A machine-learned model estimated all of the following values to approximate the stated functional; they are not calculations or measurements. Some random noise has been added.

Density functional theory with estimated HSE06 puts the binding energy (neutral pair relative to its separate neutral parts, positive if bound) for one C atom in place of a host Si atom adjacent to one W atom in an interstitial position in SiGe, ordered as zinc blende (the real alloy is random) at 0.6 eV.
Turning to substitutional Al on the Si site in the first coordination shell of an interstitial Ta atom in SiGe, ordered as zinc blende (the real alloy is random), the estimated HSE06 binding energy (energy released when two neutral defects form a neutral pair) amounts to 1.3 eV.
Going by estimated HSE06, the neutral binding energy (referenced to the two isolated neutral defects, positive if pairing is favoured) for SiGe containing Fe at a site normally held by Si and the B interstitial as nearest neighbours should be 3.6 eV.
The estimated HSE06 neutral binding energy (referenced to the two isolated neutral defects, positive if pairing is favoured) for a complex of Au on the Ge sublattice and an extra Hf atom between lattice sites at nearest-neighbour separation in SiGe, ordered as zinc blende (the real alloy is random) is about 2.18 eV.
In estimated HSE06, the binding energy (neutral pair relative to its separate neutral parts, positive if bound) associated with the 1NN complex of the P_Ge substitutional defect with one Al atom in place of a host Ge atom in germanium is 1.21 eV.
The estimated HSE06 defect-pair binding energy for substitutional Sc on the Ge site and Cd on the Ge sublattice on neighbouring sites in SiGe, ordered as zinc blende (the real alloy is random) (remark: all defects neutral) is about 0.9 eV.
Note that the estimated HSE06 interstitial binding energy (relative to the existing neutral cluster and a distant neutral interstitial, positive if bound) for interstitial Na bound to a vacancy whose nearest neighbours include three As in Si (Fd-3m) is about 2.9 eV.
